{"formula": "CaHfSeO6", "sg": "P312", "xc": "ML-r2SCAN shifted to the HSE06 gap", "refractive index at 589 nm (across c)": 1.96}
{"formula": "Cr2TlGe2Cl7", "sg": "I4/mmm", "xc": "ML-r2SCAN shifted to the HSE06 gap + spin-orbit coupling", "refractive index at 589 nm (across c)": 2.50}
{"formula": "LiRhSeO", "sg": "R3m", "xc": "ML-r2SCAN shifted to the HSE06 gap", "refractive index at 589 nm (across c)": 3.86}
{"formula": "La(HSO4)3", "sg": "P63", "xc": "ML-r2SCAN shifted to the HSE06 gap", "refractive index at 589 nm (across c)": 1.55}
{"formula": "GeCoO(PO4)2", "sg": "P4/ncc", "xc": "ML-r2SCAN+U shifted to the HSE06 gap", "refractive index at 589 nm (across c)": 1.95}
{"formula": "Mn3V3In2GaO18", "sg": "P312", "xc": "ML-r2SCAN+U shifted to the HSE06 gap", "refractive index at 589 nm (across c)": 2.48}
{"formula": "Cd5Te4Se", "sg": "P3m1", "xc": "ML-r2SCAN+rVV10 shifted to the HSE06 gap", "refractive index at 589 nm (across c)": 2.81}
{"formula": "La3SeBr7", "sg": "P3m1", "xc": "ML-r2SCAN+rVV10 shifted to the HSE06 gap", "refractive index at 589 nm (across c)": 2.09}